Machine-learning estimates for possibly hypothetical materials

[ML-r2SCAN+rVV10] amorphous Mg0.64Ge0.29W0.07O1.43 (remark: a learned potential made the glass): Young's modulus of elasticity = 104 GPa
[an ML model of a dielectric-dependent hybrid + SOC] PbTi0.25Ge0.75O3/Ba0.5Ca0.5TiO3 on BaZrO3(001) (remark: this method failed a lab check): valence band offset ΔEv (positive if lower in the second layer) = 0.5 eV
[ML-r2SCAN+rVV10] amorphous Nb64La29Bi5Si2 oxide (remark: a learned potential made the glass): per-atom formation energy = -3.1 eV atom⁻¹
[ML-r²SCAN] In8Ga6Bi2Sb3 (space group No. 12): bare plasma frequency ωpl = 4.4 eV
[an ML model of a dielectric-dependent hybrid + SOC] YInO3/LaAl0.75In0.25O3 on K0.5Ag0.5NbO3(001) (remark: this method failed a lab check): conduction band offset ΔEc (positive if lower in the first layer) = 1.2 eV
[ML-r2SCAN with HSE06's shift] amorphous Hf85Mg15 oxide (remark: a learned potential made the glass; this method failed a lab check): predicted Tauc optical gap = 5.5 eV
[ML-r2SCAN+rVV10] Ba2Sb2Te3 (space group No. 166), (01-18) slab: E_surf = 0.3 J/m^2
[ML-r²SCAN] amorphous La57Al24Si19 oxide (remark: a learned potential made the glass): predicted bandgap with tail states = 4.3 eV
[ML-r2SCAN+rVV10 with HSE06 band edges] αII-VO(PO4), vanadium-site platinum (Pt_V) (remark: further charges may be stable): trap level Et − Ev (+/0) = 0.9 eV
[ML-HSE06 + SOC] In0.0625Ga0.9375N/In0.25Al0.625Ga0.125N, (0001) orientation, at the in-plane lattice constant of GaN (remark: this method failed a lab check): valence band offset ΔEv (positive if lower in the second layer) = 0.2 eV
[ML-r²SCAN] Pt host with Zr solute at T = 600 K: ΔG_seg (bulk → GB) = -0.2 eV
[ML-r2SCAN+rVV10 with HSE06 band edges] CsCl (100) [Pm-3m] grown on CuScO2 (10-10) [P6_3/mmc]: valence band offset ΔEv (positive if lower in the substrate) = -2.3 eV
[ML-RPBE] TiW3N4 (space group Pm-3m), (111) surface: energy of carbon adsorption with the revised Perdew–Burke–Ernzerhof (RPBE) functional = 2.3 eV
[ML-r²SCAN] Y6MoO12 (space group No. 148), neutral yttrium vacancy defect (VY), Y-rich: defect formation energy = 13.0 eV
[ML-r²SCAN] Cr5Hg3F (space group No. 140): shear modulus G = 29 GPa
[ML-r2SCAN+D3] amorphous As17Ga12Ge6Se36Te29 (remark: a learned potential made the glass): predicted electronic band gap ignoring tail states = 1.3 eV
[ML-r2SCAN with HSE06 band edges] Rh3Se8/3C-SiC (110) interface (remark: this method failed a lab check): n-type Schottky barrier height = 0.3 eV
[ML-r2SCAN+rVV10] LiPbF3 (space group No. 161): bulk modulus K = 55 GPa
[ML-r²SCAN] MgAg3Al (space group P21/c): bare plasma frequency ωpl = 5.7 eV
[ML-r2SCAN+rVV10] amorphous BiZrOxNy (Bi:Zr = 87:13, O:N = 50:50) (remark: a learned potential made the glass): gravimetric density = 7.7 g cm⁻³
[ML-r²SCAN] Ni10AsO4(PO4)5H2 (space group Pm), neutral O vacancy, O-rich: defect formation energy = 2.9 eV
[ML-r²SCAN] BaMg2N2 (space group No. 164), (01-12) slab: E_surf = 0.7 J/m^2
[ML-r2SCAN, without spin-orbit coupling, over all directions] YSb15O24 (space group No. 6): conduction-band effective mass = 1.4 mₑ
[an ML model of a dielectric-dependent hybrid + SOC] BaHf0.25Ti0.75O3/CaSnO3, (001) orientation, at the in-plane lattice constant of SrTiO3 (remark: this method failed a lab check): conduction band offset ΔEc (positive if lower in the first layer) = 0.9 eV